# Output of a DFT surrogate for materials that may not exist

ML-r2SCANh run on Ca3O14P2WZn3 (P321) finished: high-frequency dielectric constant ε_∞ = 3.18
ML-r2SCAN run on WMoSe3O (P3m1) finished: clamped-ion permittivity ε_∞ computed with the r2SCAN functional = 11.5
ML-r2SCAN and HSE06 run on Ag2GdO4 (C2/c) finished: high-frequency dielectric constant ε_∞ = 6.90
ML-r2SCAN run on Ba3O7Sn2 (Cmc2_1) finished: clamped-ion permittivity ε_∞ computed with the r2SCAN functional = 4.02